RbAsS3 [Pca2_1, No. 29]; ML-r2SCAN+rVV10; shear modulus μ 7.1 GPa
Rb2CeY2S6 [C2/m, No. 12]; ML-r2SCAN+rVV10; shear modulus μ 20.2 GPa